formula; symmetry; system; method; remark; result
CsMgTlRe3Br6Cl12; C2/c, No. 15; -; ML-DFT-HSE06; -; predicted energy band gap 2.18 eV
Ag4ZnIn2; C2/m, No. 12; -; ML-DFT-r2SCAN; -; predicted energy band gap 0.00 eV
La63Zr37 glass (1.820 g/cm3); -; -; ML-r2SCAN+rVV10; a learned potential made the glass; formation energy per atom 0.17 eV per atom
Ba2Mg2P2O; C2/m; -; ML-DFT-r2SCAN; -; formation energy from the elements -1.68 eV per atom
C5H6O4Zn; P2/c, No. 13; -; ML-DFT-HSE06; -; predicted energy band gap 6.34 eV
K4IrO4; C2/m, No. 12; -; ML-DFT-r2SCAN; -; formation energy from the elements -1.39 eV per atom
a-Sc0.9Hf0.1O1.55–GaN interface; -; -; ML-r2SCAN with hybrid band edges; "a learned potential made the glass; this method failed a lab check"; conduction band offset (CBO, Sc0.9Hf0.1O1.55 relative to GaN) 1.70 eV
LiCu2GeS4; I-42m, No. 121; -; ML-DFT-r2SCAN; -; shear elastic modulus 23.7 GPa
β-Al0.5In0.5GaO3/β-Al1.5In0.25Ga0.25O3 on β-Al0.25Ga1.75O3(001); -; -; an ML model of a dielectric-dependent hybrid + spin-orbit coupling; this method failed a lab check; valence-band offset (β-Al0.5In0.5GaO3 minus β-Al1.5In0.25Ga0.25O3) 0.55 eV
monolayer WSi2N4 on Pt3Sn(111); -; -; ML-r2SCAN+rVV10 with HSE06 band edges; this method failed a lab check; electron injection barrier 1.56 eV
PbGe3Se4; P-1, No. 2; -; ML-r2SCAN+rVV10; -; shear elastic modulus 18.8 GPa
interface of AlAs0.5P0.5 with AlAs0.0625P0.9375 on a (001) GaAs substrate; -; -; ML-HSE06 + spin-orbit coupling; this method failed a lab check; valence-band offset (AlAs0.5P0.5 minus AlAs0.0625P0.9375) 0.15 eV
amorphous TeO2-Bi2O3-La2O3-WO3 (molar ratio 61.1:15.9:11.5:11.5); -; -; ML-DFT-r2SCAN; a learned potential made the glass; static dielectric constant 20.6
RhSbS3; Pnma, No. 62; F at the S position, in the growth that favours it most; ML-r2SCAN with HSE06 band edges; further charges may be stable; defect formation energy with EF halfway between the VBM and CBM 0.95 eV
ordered ThTe1.2S0.8; P-4m2, No. 115; -; ML-DFT-r2SCAN; -; plasma energy 1.93 eV
amorphous Sn89Pb9Zr2 oxide; -; -; ML-DFT-r2SCAN; a learned potential made the glass; static dielectric constant 15.5